Estimates, from a fitted model

Each compound, then its ML-estimated thermal conductivity κ [W/(m K)]
RbAlBP$_{0.8}$V$_{1.2}$HO$_{9}$, 2.29
Br3 Cr3 O4 Rb2, 2.42
P$_{0.85}$Br$_{0.15}$, 3.11
AgGaSe$_{0.08}$Te$_{1.92}$, 1.22
H6 N1 O4 V1, 1.63
VCO3, 8.4
Ba3 O7 W2, 5.1
Sr4RuO6 (R-3c), 2.53